Predictions of a model fitted to DFT for possibly hypothetical materials.

Task: estimate the ML-DFT-r2SCAN result for Mn12Zn3Ga (No. 47).
Answer: Fermi-level density of states 0.588 per eV per atom

Task: estimate the ML-DFT-r2SCAN result for LaCuGa (No. 44).
Answer: Poisson's ratio 0.305

Q: What does ML-r2SCAN + SOC give for Ba2Mg2Si2Se7S (No. 2)?
A: The valence-band spin-splitting energy is 0.00 meV.

Q: What does ML-DFT-r2SCAN give for TlBO3 (No. 167)?
A: The refractive index n is 2.09.

Q: What does ML-DFT-r2SCAN give for Mo10O29 (No. 189)?
A: The atomic volume is 14.5 A^3/atom.

Task: estimate the ML-r2SCAN shifted to the HSE06 gap + SOC result for AgBiSCl2 (No. 63).
Answer: refractive index along the c axis at 589 nm 2.97

Q: What does ML-DFT-r2SCAN give for GdSiF (No. 63)?
A: The ratio of bulk modulus to shear modulus is 1.66.

Q: What does ML-DFT-r2SCAN give for Zn4TeSe2S (No. 121) (evaluated at temperature T = 300 K)?
A: The lattice thermal conductivity is 12.6 W/m-K.